Neural-network predictions for materials that may not exist

Ag3Sc3HfTe8 (R-3m, #166) by ML-r2SCAN shifted to the HSE06 gap => estimated optical absorption onset relative to E_g 0.45 eV
Ca3InAs3 (P-43m) by ML-r²SCAN => highest Γ-point LO phonon wavenumber 247 1/cm
Sc2WO6 (P212121, #19) by ML-r²SCAN => modulus of elasticity in tension 193 GPa
LiNaReH9 (Pnma, #62) by ML-r2SCAN shifted to the HSE06 gap => birefringence Δn at 589 nm 0.014